Machine-learning estimates, not calculations

ML-predicted r2SCAN+rVV10 gives Al (111) on top of W-terminated W2B (001) (CuAl2 structure) (remark: this method has passed no lab check, and failed one on pairs that react) a work of interfacial separation per unit area of 4.4 J/m^2.
ML-predicted r2SCAN+rVV10 predicts that cubic ZrB12 (110)/pyrochlore Ca2Nb2O7 (110) (remark: this method failed a lab check: work of separation) has an interface separation energy of 1.5 J/m^2.
ML-predicted r2SCAN+rVV10 gives fcc Co (100)/α-ThSiO4 (110) (remark: this method failed a lab check: work of separation) an interface separation energy of 1.2 J/m^2.
ML-predicted r2SCAN+rVV10 predicts that cubic Fe4N (100)/cubic MgSe (100) (remark: this method failed a lab check: work of separation) has an interface separation energy of 1.7 J/m^2.
ML-predicted r2SCAN+rVV10 gives cubic CaS (100)/cubic Mg2Ge (111) an interface separation energy of 0.8 J/m^2.
ML-predicted r2SCAN+rVV10 predicts that tetragonal TiAl (110)/tetragonal VNi3 (101) has an interface separation energy of 4.6 J/m^2.
ML-predicted r2SCAN+rVV10 predicts that tetragonal W5Si3 (101)/rhombohedral HgIn (01-12) has an interface separation energy of 2.1 J/m^2.
ML-predicted r2SCAN+rVV10 gives delafossite PtCoO2 (11-20)/cubic MgAg (100) an interface separation energy of 3 J/m^2.
ML-predicted r2SCAN+rVV10 gives body-centered tetragonal In (101)/β′-TaRu (110) an interface separation energy of 2.9 J/m^2.
ML-predicted r2SCAN+rVV10 predicts that orthorhombic SrN6 (001)/cubic CeO2 (111) has an interface separation energy of 0.6 J/m^2.
ML-predicted r2SCAN+rVV10 gives hexagonal LaSeF (0001)/cubic InP (111)A an interface separation energy of 0.9 J/m^2.
ML-predicted r2SCAN+rVV10 predicts that orthorhombic BiF3 (100)/rhombohedral BaGeF6 (11-20) has an interface separation energy of 0.5 J/m^2.
ML-predicted r2SCAN+rVV10 predicts that Fm-3m Au(110) on Pbam Ru5Si3(110) has an interface separation energy of 3.4 J/m^2.
ML-predicted r2SCAN+rVV10 predicts that β-Mo2N (001)/tetragonal Sr2TiO4 (001) (remark: this method failed a lab check: work of separation) has an interface separation energy of 1.1 J/m^2.
ML-predicted r2SCAN+rVV10 predicts that cubic LaPt2 (110)/face-centered cubic Ni (110) has an interface separation energy of 3.4 J/m^2.
ML-predicted r2SCAN+rVV10 gives La (001) on top of B2O3 (01−11) (trigonal boria structure) (remark: this method failed a lab check: a work of adhesion's change between two substrates) a work of interfacial separation per unit area of 0.9 J/m^2.
ML-predicted r2SCAN+rVV10 predicts that Sc (0001) on top of CaWO4 (001) (scheelite structure) (remark: this method failed a lab check: a work of adhesion's change between two substrates) has a work of interfacial separation per unit area of 2 J/m^2.
ML-predicted r2SCAN+rVV10 predicts that α-Al (111)/trigonal GeO2 (01-11) (remark: this method failed a lab check: work of separation) has an interface separation energy of 2.6 J/m^2.
ML-predicted r2SCAN+rVV10 predicts that hexagonal Pd2Si (0001)/cubic Nb3Sn (111) has an interface separation energy of 3.8 J/m^2.
ML-predicted r2SCAN+rVV10 predicts that cubic LiZn (100)/tetragonal CaHI (001) (remark: this method failed a lab check: work of separation) has an interface separation energy of 0.3 J/m^2.
ML-predicted r2SCAN+rVV10 predicts that P63/mmc SrCuAs(10-10) on R-3m KSmS2(10-14) has an interface separation energy of 0.9 J/m^2.
ML-predicted r2SCAN+rVV10 gives hexagonal WC (11-20)/orthorhombic MgTi2O5 (001) (remark: this method failed a lab check: work of separation) an interface separation energy of 2.6 J/m^2.
ML-predicted r2SCAN+rVV10 gives fcc Pt (100)/L21 Co2MnAl (110) an interface separation energy of 5.1 J/m^2.
ML-predicted r2SCAN+rVV10 predicts that orthorhombic CuTe (001)/hexagonal Nb4AlC3 (0001) has an interface separation energy of 2 J/m^2.